Estimated by a model fitted to DFT

| Compound | Symmetry | Case | Method | Migration barrier [eV] |
|---|---|---|---|---|
| polar orthorhombic HfO2 | - | migration of the palladium interstitial, +2 charge state | estimated r²SCAN | 2.28 |
| zircon-type HfO4Si | - | migration of the aluminum interstitial, -1 charge state | ML-estimated r²SCAN | 0.96 |
| MgO | Fm-3m | Mn migration by the vacancy mechanism, rock-salt, on Mg's site, paired with a vacancy of Mg, charge +1 | estimated r²SCAN | 3 |
| zinc-blende SZn | - | titanium–vacancy pair moving on the zinc sublattice, -1 charge state | ML-estimated r²SCAN | 1.51 |
| CdTe | F-43m | vanadium migration by the interstitial mechanism, zinc-blende, charge +2 | ML-r²SCAN | 0.98 |
| Y2O3 | Ia-3 | Cl migration by the vacancy mechanism, bixbyite, on O's site, paired with a vacancy of O, charge +1 | ML-HSE06 | 2.62 |
| Al2O3 | C2/m | As migration by the vacancy mechanism, θ-phase, on O's site, paired with a vacancy of O, charge -1 | ML-HSE06 | 4.34 |
| ZrO2 | P21/c | Ni migration by the vacancy mechanism, monoclinic, on Zr's site, paired with a vacancy of Zr, charge -2 | surrogate HSE06 | 3.16 |